Calculated results with some random noise added

Calculations on interstitial Au diffusion in rutile SnO<sub>2</sub> (q = +1) with approximate DFT-r2SCAN yield a [0 0 1] migration barrier of 0.5 eV.
With approximate DFT-HSE06, we obtain for interstitial Mn diffusion in bixbyite Y<sub>2</sub>O<sub>3</sub> (q = +3, unpaired electrons: 4) (remark: r2SCAN's barrier changed by -0.33 eV from the smaller supercell to the larger, so it may not be converged in the cell's size) a migration energy (E<sub>m</sub>) for three-dimensional transport of 0.24 eV.
With approximate DFT-r2SCAN, we obtain for interstitial Sb diffusion in orthorhombic Si<sub>2</sub>N<sub>2</sub>O (q = -1) a [0 0 1] migration barrier of 0.74 eV.
Calculations on interstitial Cr diffusion in ordered zincblende SiGe (q = +1, unpaired electrons: 5) with approximate DFT-r2SCAN yield a migration energy (E<sub>m</sub>) for three-dimensional transport of 0.85 eV.
With approximate DFT-r2SCAN, we obtain for Br migration by the interstitial mechanism in MoS2 (P63/mmc) (bulk 2H, charge -1) (remark: r2SCAN's barrier changed by -0.31 eV from the smaller supercell to the larger, so it may not be converged in the cell's size) an energy barrier for migration within the (0 0 1) plane of 0.99 eV.
Calculations on Ca migration by the interstitial mechanism in Al2O3 (R-3c) (corundum, charge +2) with approximate DFT-r2SCAN yield a migration energy (E<sub>m</sub>) for three-dimensional transport of 3.01 eV.
With approximate DFT-r2SCAN, we obtain for interstitial Au diffusion in hexagonal BN (q = +1) an energy barrier for migration within the (0 0 1) plane of 0.42 eV.
With approximate DFT-r2SCAN, we obtain for Hf migration by the interstitial mechanism in Ga2O3 (C2/m) (β-phase, charge +4) (remark: In r2SCAN a form with the displaced host atom further from the guest, or the host further rearranged, lies up to 0.4 eV below the lowest compact form) a [0 0 1] migration barrier of 1.37 eV.
Calculations on interstitial Be diffusion in α-quartz GeO<sub>2</sub> (q = +2) with approximate DFT-r2SCAN yield a [0 0 1] migration barrier of 0.54 eV.
Calculations on Ag migration by the interstitial mechanism in HfO2 (P21/c) (monoclinic, charge +1) with approximate DFT-r2SCAN yield a migration energy (E<sub>m</sub>) for three-dimensional transport of 2.16 eV.
With approximate DFT-r2SCAN, we obtain for interstitial Sn diffusion in wurtzite GaN (q = +2) an energy barrier for migration within the (0 0 1) plane of 1.35 eV.
Calculations on interstitial Zr diffusion in zincblende ZnSe (q = +2, unpaired electrons: 2) with approximate DFT-r2SCAN (remark: The search reached its limit of time before it had tried every likely hop, so a lower path is likelier than usual; If the spin changes on the way, to 0 unpaired electrons, the barrier in r2SCAN could be as low as 0.74 eV; If the spin changes on the way, to 0 unpaired electrons, the barrier in HSE06 could be as low as 0.90 eV) yield a migration energy (E<sub>m</sub>) for three-dimensional transport of 1.93 eV.
With approximate DFT-HSE06, we obtain for interstitial H diffusion in ordered crystalline InGaZnO<sub>4</sub> (q = +1) a [0 1 0] migration barrier of 0.34 eV.
Calculations on the Te–vacancy pair moving on the As sublattice in zincblende AlAs (q = 0) with approximate DFT-r2SCAN yield a migration energy (E<sub>m</sub>) for three-dimensional transport of 2.72 eV.
With approximate DFT-r2SCAN, we obtain for interstitial W diffusion in zircon-type HfSiO<sub>4</sub> (q = +6) a [0 0 1] migration barrier of 1.53 eV.
With approximate DFT-HSE06, we obtain for As migration by the interstitial mechanism in ZnTe (F-43m) (zinc-blende, charge +1) a migration energy (E<sub>m</sub>) for three-dimensional transport of 0.77 eV.
With approximate DFT-HSE06, we obtain for Pd migration by the interstitial mechanism in ZrSiO4 (I41/amd) (zircon-type, charge 0) a [0 0 1] migration barrier of 0.04 eV.
With approximate DFT-HSE06, we obtain for interstitial Mo diffusion in zincblende GaAs (q = +2, unpaired electrons: 2) (remark: If the spin changes on the way, to 4 unpaired electrons, the barrier in r2SCAN could be as low as 1.17 eV; If the spin changes on the way, to 4 unpaired electrons, the barrier in HSE06 could be as low as 1.20 eV) a migration energy (E<sub>m</sub>) for three-dimensional transport of 1.45 eV.
Calculations on the Re–vacancy pair moving on the Ni sublattice in fcc Ni with approximate DFT-r2SCAN yield a migration energy (E<sub>m</sub>) for three-dimensional transport of 2.28 eV.
With approximate DFT-r2SCAN, we obtain for interstitial Ti diffusion in bixbyite Sc<sub>2</sub>O<sub>3</sub> (q = +4) (remark: r2SCAN's barrier changed by -0.44 eV from the smaller supercell to the larger, so it may not be converged in the cell's size; In r2SCAN a form with the displaced host atom further from the guest, or the host further rearranged, lies up to 0.1 eV below the lowest compact form) a migration energy (E<sub>m</sub>) for three-dimensional transport of 1.05 eV.
With approximate DFT-r2SCAN, we obtain for interstitial In diffusion in 3C-SiC (q = +3) a migration energy (E<sub>m</sub>) for three-dimensional transport of 3.13 eV.
Calculations on interstitial H diffusion in fcc Rh with approximate DFT-r2SCAN yield a migration energy (E<sub>m</sub>) for three-dimensional transport of 0.33 eV.
With approximate DFT-r2SCAN, we obtain for interstitial Co diffusion in fluorite-type CaF<sub>2</sub> (q = +1, unpaired electrons: 2) a migration energy (E<sub>m</sub>) for three-dimensional transport of 2.05 eV.
With approximate DFT-r2SCAN, we obtain for As migration by the vacancy mechanism in TiN (Fm-3m) (rock-salt, on N's site, paired with a vacancy of N) a migration energy (E<sub>m</sub>) for three-dimensional transport of 3.02 eV.